At the ML-r2SCAN meta-GGA level, the a-SiO2/a-HfO2 heterostructure with a ternary oxide interlayer of 50 cation% Ce and 50 cation% Sr (remark: a learned potential made the glass; this method failed a lab check; the HfO2 is largely crystalline) shows a ΔVt of -0.732 V. According to ML-r2SCAN+rVV10 with HSE06 band edges, a platinum manganese (001) [P4/mmm] contact to barium tungstate (001) [I41/a] (remark: this method failed a lab check) has an n-type Schottky barrier height of 1.44 eV.